Estimated by a model fitted to DFT

According to ML-predicted r2SCAN+rVV10, Fm-3m Pt(111) on P4/mmm NbIr(100) has a work of separation of 5.3 J/m².

According to ML-predicted r2SCAN+rVV10, a MgCu2-type HfMo2(110)/hexagonal YB2(10-11) stack has a work of separation of 3.6 J/m².

At the ML-predicted r2SCAN+rVV10 level, Fdd2 Y3Ge5(010) on Pm-3m TiRe(110) shows a work of separation of 3.3 J/m².

At the ML-predicted r2SCAN+rVV10 level, a cubic TiRu(111)/cubic CoSi(100) stack shows a work of separation of 4.2 J/m².

At the ML-predicted r2SCAN+rVV10 level, I4/mmm Hf3Te2(001) on Cmcm LaRh(111) shows a work of separation of 1 J/m².

According to ML-predicted r2SCAN+rVV10, a cubic RuSi(100)/monoclinic YTaO4(001) stack has a work of separation of 1.1 J/m².

At the ML-predicted r2SCAN+rVV10 level, Fm-3m LaSe(100) on Fm-3m ThP(100) shows a work of separation of 1.8 J/m².

According to ML-predicted r2SCAN+rVV10, a β-Co(111)/tetragonal TiAl(101) stack has a work of separation of 4.4 J/m².

At the ML-predicted r2SCAN+rVV10 level, Cd(0001) on top of Y-terminated YB2(0001) (aluminium diboride type) (remark: this method has passed no lab check, and failed one on pairs that react) shows a work of separation of 1.7 J/m².

At the ML-predicted r2SCAN+rVV10 level, a hexagonal ZrB2(10-11)/half-Heusler ZrCoBi(110) stack (remark: this method failed a lab check: work of separation) shows a work of separation of 2.9 J/m².

At the ML-predicted r2SCAN+rVV10 level, a hexagonal Ti(0001)/rhombohedral NiS(11-20) stack shows a work of separation of 4.2 J/m².

According to ML-predicted r2SCAN+rVV10, a CrB-type TaB(111)/monoclinic SrBi2O4(100) stack (remark: this method failed a lab check: work of separation) has a work of separation of 1.1 J/m².